Estimated by a model fitted to DFT

| formula | method | remark | work of separation [J/m²] |
|---|---|---|---|
| B2 HoHg(110) grown on orthorhombic FeAl6(100) | ML-estimated r2SCAN+rVV10 | - | 2.38 |
| tetragonal TaMoN(001) grown on orthorhombic CuSe2(010) | ML-estimated r2SCAN+rVV10 | - | 1.38 |
| tetragonal Mo5Si3(100) grown on orthorhombic WP2(010) | ML-estimated r2SCAN+rVV10 | - | 3.55 |
| B2 TbZn(110) grown on orthorhombic LaLuO3(001) | ML-estimated r2SCAN+rVV10 | this method failed a lab check: work of separation | 1.83 |
| cubic NaCl(100) grown on orthorhombic ZnCl2(100) | ML-estimated r2SCAN+rVV10 | - | 0.4 |
| cubic NbC(100) grown on orthorhombic MgSiN2(100) | ML-estimated r2SCAN+rVV10 | this method failed a lab check: work of separation | 1.55 |
| film of Pd(001) on CrB-structured TaB(101) | ML-estimated r2SCAN+rVV10 | this method has passed no lab check, and failed one on pairs that react | 4.22 |
| hexagonal Hf(0001) grown on cubic TiRu(110) | ML-estimated r2SCAN+rVV10 | - | 4.72 |
| α-Al(110) grown on orthorhombic SrCaSi(100) | ML-estimated r2SCAN+rVV10 | this method failed a lab check: work of separation | 1.33 |
| cubic TmMg(100) grown on t-ZrO2(001) | ML-estimated r2SCAN+rVV10 | this method failed a lab check: work of separation | 2.74 |
| layered hexagonal MgMoN2(10-10) grown on cubic GaAs(110) | ML-estimated r2SCAN+rVV10 | - | 1.1 |
| hexagonal Nb2AlC(0001) grown on monoclinic ZnSiO3(100) | ML-estimated r2SCAN+rVV10 | this method failed a lab check: work of separation | 2.72 |
| cubic Si(100) grown on trigonal HfSe2(0001) | ML-estimated r2SCAN+rVV10 | - | 0.4 |
| ζ-Fe2N-type W2C(111) grown on tetragonal InBi(001) | ML-estimated r2SCAN+rVV10 | - | 2.31 |
| Pnma SrCaGe(100) on I4/mcm BaTe2(100) | ML-estimated r2SCAN+rVV10 | - | 1.43 |
| cubic PdCu3(100) grown on pyrite CoS2(100) | ML-estimated r2SCAN+rVV10 | - | 2.09 |
| tetragonal Zr3Si(110) grown on cubic CoAl(110) | ML-estimated r2SCAN+rVV10 | - | 3.8 |
| P63/mmc Zr2InN(0001) on Pa-3 ZnSe2(110) | ML-estimated r2SCAN+rVV10 | this method failed a lab check: work of separation | 3.67 |
| film of Pt3Sn(111) on valentinite-structured Sb2O3(100) | ML-estimated r2SCAN+rVV10 | this method failed a lab check: a work of adhesion's change between two substrates | 0.74 |
| trigonal Ti3O(0001) grown on chalcopyrite CuInTe2(001) | ML-estimated r2SCAN+rVV10 | this method failed a lab check: work of separation | 2.54 |
| Im-3m Na(110) on R-3m PtCoO2(0001) | ML-estimated r2SCAN+rVV10 | - | 3.38 |
| tetragonal CrO2(101) grown on D03 LaMg3(111) | ML-estimated r2SCAN+rVV10 | - | 4.01 |
| bct In(001) grown on tetragonal HfH2(112) | ML-estimated r2SCAN+rVV10 | - | 1.68 |
| Fm-3m CoSi2(111) on I4/mmm WSi2(110) | ML-estimated r2SCAN+rVV10 | - | 3.05 |
| P63mc MoN(10-10) on Pm-3m LaCd(110) | ML-estimated r2SCAN+rVV10 | - | 2.99 |
| cubic Cu3Au(111) grown on TiO2(101) [P4_2/mnm] | ML-estimated r2SCAN+rVV10 | this method failed a lab check: work of separation | 1.24 |
| cubic LaMg2(100) grown on orthorhombic perovskite NaMgF3(010) | ML-estimated r2SCAN+rVV10 | this method failed a lab check: work of separation | 0.58 |
| C49 ZrSi2(021) grown on orthorhombic TiGe2(010) | ML-estimated r2SCAN+rVV10 | - | 2.14 |
| monoclinic TaSe3(001) grown on tetragonal TiGa3(112) | ML-estimated r2SCAN+rVV10 | - | 1.04 |
| CrB-type TaB(111) grown on cubic SiC2N4(111) | ML-estimated r2SCAN+rVV10 | this method failed a lab check: work of separation | 1.72 |
| cubic V3Sn(100) grown on hexagonal MgTe(11-20) | ML-estimated r2SCAN+rVV10 | this method failed a lab check: work of separation | 1.37 |
| tetragonal TaAs(001) grown on cubic ZrMo2(100) | ML-estimated r2SCAN+rVV10 | - | 4.67 |